Surrogate-model predictions

Q: What does surrogate r2SCAN+rVV10 give for BeO(10-10) (P63mc) covered by FeSn(0001) (P6/mmm) (remark: this method failed a lab check: work of separation)?
A: The ideal work of separation is 1.2 J m⁻².

Task: estimate the surrogate r2SCAN+rVV10 result for HoMg(100) (Pm-3m) covered by LaMg2(100) (Fd-3m).
Answer: ideal work of separation 1.9 J m⁻²

Task: estimate the surrogate r2SCAN+rVV10 result for Ga(001) (Cmce) covered by Ni3S2(01-12) (R32).
Answer: ideal work of separation 2.5 J m⁻²

Task: estimate the surrogate r2SCAN+rVV10 result for P63/mmc NbSe2(0001) on Cmcm KCuO2(110) (remark: this method failed a lab check: work of separation).
Answer: ideal work of separation 0.3 J m⁻²

Task: estimate the surrogate r2SCAN+rVV10 result for Mo2N(001) (I41/amd) covered by ZrC(100) (Fm-3m).
Answer: ideal work of separation 2.5 J m⁻²

Q: What does surrogate r2SCAN+rVV10 give for SrS2(112) (I4/mcm) covered by GaSb(100) (F-43m)?
A: The ideal work of separation is 0.7 J m⁻².

Task: estimate the surrogate r2SCAN+rVV10 result for ZnGeO3(0001) (R-3) covered by MgTiO3(0001) (R-3).
Answer: ideal work of separation 2.2 J m⁻²

Q: What does surrogate r2SCAN+rVV10 give for PbTe(110) (Fm-3m) covered by Ca3AsN(100) (Pnma)?
A: The ideal work of separation is 0.9 J m⁻².